Estimated by a model fitted to DFT

Hf0.5Zr0.5O2 in hafnia's polar orthorhombic form, with Hf and Zr in alternate (001) planes, nearest-neighbor pair of a Fe atom at an interstitial site and an Y_Zr substitution / ML-estimated HSE06 / association energy for Y_Zr(-1) + Fe_i(+4) → Y_Zr–Fe_i(+3) 0.87 eV
monoclinic HfO2 [P21/c], B on the Hf site next to the O vacancy / estimated HSE06 / pair binding energy (B_Hf(-1) + v_O(+1) → B_Hf–v_O(0)) 1.13 eV
h-BN [P63/mmc], interstitial vanadium atom paired with Se replacing N / ML-HSE06 / binding energy Eb for neutral pair from neutral constituents (positive if bound) 2.13 eV
silicon, complex of substitutional germanium on the silicon sublattice and platinum on the silicon site / ML-predicted HSE06 / binding energy when E_F lies at mid-gap 0.1 eV
α-Al2O3, Be_Al-Cl_O complex / estimated HSE06 / binding energy (positive if they attract) (Be_Al(0) + Cl_O(+1) → Be_Al–Cl_O(+1)) 1.2 eV
4H-SiC, Ag_Si substitutional defect immediately neighbouring the B_Si substitutional defect / ML-predicted HSE06 / energy lowering upon pairing, Ag_Si(0) + B_Si(-1) → Ag_Si–B_Si(-1) 0.54 eV
bixbyite In2O3, first-neighbour pair formed by Be at a site normally held by In and Cl occupying one O site / ML-estimated HSE06 / binding energy in the neutral charge state 2.83 eV
zinc-blende SiGe [F-43m], nearest-neighbour pair of In on the Si sublattice and an interstitial Ge atom, an ordered alloy / estimated HSE06 / binding energy for In_Si(-1) + Ge_i(+2) → In_Si–Ge_i(+1) 0.86 eV
wurtzite GaN, nearest-neighbour pair of Zr on the Ga sublattice and Sb substituting for Ga / estimated HSE06 / binding energy, neutral complex from neutral partners -0.21 eV
diamond, F atom at an interstitial site beside a Cl_C substitution / ML-HSE06 / binding energy (positive if they attract) (Cl_C(0) + F_i(-1) → Cl_C–F_i(-1)) 1.63 eV
α-quartz SiO2, C on Si's site next to Re on Si's site / surrogate HSE06 / binding energy (positive if they attract) (C_Si(0) + Re_Si(+2) → C_Si–Re_Si(+2)) 0.74 eV
rhombohedral LaAlO3, Ga_Al-Fe_i pair / surrogate HSE06 / binding energy when E_F lies at mid-gap 0.09 eV
germanium, complex of Br substituting for Ge and the Ge vacancy / ML-predicted HSE06 / binding energy for E_F pinned at the valence band's top 2.51 eV
β-Ga2O3, nearest-neighbor pair of a F_i interstitial and B substituting for Ga / ML-predicted HSE06 / binding energy (positive if they attract) (B_Ga(+1) + F_i(0) → B_Ga–F_i(+1)) 0.96 eV